Ni$_{2}$VO$_{4}$ (space group I4/mmm), Ni vacancy diffusion, ion charge: 2, path: the easiest
functional: ML-r2SCAN+U on a learned potential's paths
migration energy barrier: 0.97 eV

Ba3SnO (space group Pm-3m), O migration by the vacancy mechanism, charge: -2, path: the easiest
functional: ML-r2SCAN on a learned potential's paths
migration energy barrier: 3.11 eV

Li$_{2}$Gd$_{2}$TeSeSO (space group R3m), Li diffusing interstitially, ion charge: 2, path: the easiest
functional: ML-r2SCAN on a learned potential's paths
migration energy barrier: 0.31 eV

ordered ZnTe$_{0.25}$S$_{0.75}$ (space group I$\bar{4}$2m), S diffusing interstitially, path: the easiest
functional: ML-HSE06 on a learned potential's paths
migration energy barrier: 0.55 eV

Ba$_{2}$Mn$_{2}$SSe$_{2}$F$_{2}$ (space group P2$_{1}$), Ba diffusing interstitially, ion charge: 2, path: the easiest
functional: ML-HSE06 on a learned potential's paths
migration energy barrier: 0.69 eV

SrTaCu$_{2}$As$_{3}$ (space group P2$_{1}$/c), Cu diffusing interstitially, ion charge: 2, path: the easiest
functional: ML-HSE06 on a learned potential's paths
migration energy barrier: 0.42 eV

SrIn2O4 (space group Pnma), O migration by the vacancy mechanism, charge: -2, path: the easiest
functional: ML-r2SCAN on a learned potential's paths
migration energy barrier: 0.71 eV

SrCu$_{2}$(BO$_{3}$)$_{2}$ (space group I4/mcm), O diffusing interstitially, ion charge: 2, path: the easiest
functional: ML-HSE06 on a learned potential's paths
migration energy barrier: 1.06 eV

Bi2OS2 (space group P4/nmm), O migration by the vacancy mechanism, charge: -2, path: the easiest
functional: ML-r2SCAN+rVV10 on a learned potential's paths
migration energy barrier: 0.47 eV

Li$_{2}$VS$_{2}$ (space group P$\bar{3}$m1), vanadium vacancy diffusion, ion charge: 2, path: the easiest
functional: ML-r2SCAN on a learned potential's paths
migration energy barrier: 1.77 eV

tetragonal LiAlSe2 (space group I-42d), Li_i migration, ion charge: 1, path: the easiest
functional: ML-r2SCAN+rVV10 on a learned potential's paths
migration energy barrier: 0.36 eV

K2Ge2O3 (space group I213), O migration by the vacancy mechanism, charge: -2, path: the easiest
functional: ML-r2SCAN on a learned potential's paths
migration energy barrier: 0.81 eV

InBi$_{7}$Te$_{8}$S$_{4}$ (space group C2/m), Bi vacancy diffusion, ion charge: 3, path: the easiest
functional: ML-HSE06 on a learned potential's paths
migration energy barrier: 1.30 eV

HfAu$_{2}$ (space group Cmcm), Au diffusing interstitially, path: the easiest
functional: ML-r2SCAN on a learned potential's paths
migration energy barrier: 0.27 eV

Rh$_{2}$BSb (space group I4/mmm), Rh vacancy diffusion, path: the easiest
functional: ML-r2SCAN on a learned potential's paths
migration energy barrier: 2.20 eV

perovskite LaRhO$_{3}$, La vacancy diffusion, ion charge: 3, path: the easiest
functional: ML-HSE06 on a learned potential's paths
migration energy barrier: 2.67 eV

TiB$_{2}$ (space group P6/mmm), B vacancy diffusion, path: the easiest
functional: ML-r2SCAN on a learned potential's paths
migration energy barrier: 1.71 eV

Hf$_{6}$In$_{5}$Ge$_{4}$O$_{5}$ (space group P$\bar{3}$m1), O vacancy diffusion, path: the easiest
functional: ML-r2SCAN on a learned potential's paths
migration energy barrier: 1.82 eV

ZrTa(AsO$_{4}$)$_{2}$ (space group C2/m), Zr vacancy diffusion, ion charge: 2, path: the easiest
functional: ML-r2SCAN on a learned potential's paths
migration energy barrier: 2.24 eV

BaGaAs (space group P$\bar{6}$m2), Ba vacancy diffusion, path: the easiest
functional: ML-r2SCAN+rVV10 on a learned potential's paths
migration energy barrier: 1.69 eV

ZnMo$_{2}$O$_{7}$ (space group R$\bar{3}$), O vacancy diffusion, ion charge: 2, path: the easiest
functional: ML-r2SCAN on a learned potential's paths
migration energy barrier: 0.79 eV

La$_{6}$BO$_{6}$N$_{3}$ (space group Cmc2$_{1}$), N vacancy diffusion, ion charge: 2, path: the easiest
functional: ML-r2SCAN on a learned potential's paths
migration energy barrier: 1.47 eV

ZnV$_{2}$O$_{6}$ (space group C2/m), Zn diffusing interstitially, ion charge: 2, path: the easiest
functional: ML-HSE06 on a learned potential's paths
migration energy barrier: 0.37 eV

Ba$_{2}$CdSb$_{2}$ (space group Ibam), Cd vacancy diffusion, ion charge: 2, path: the easiest
functional: ML-HSE06 on a learned potential's paths
migration energy barrier: 1.26 eV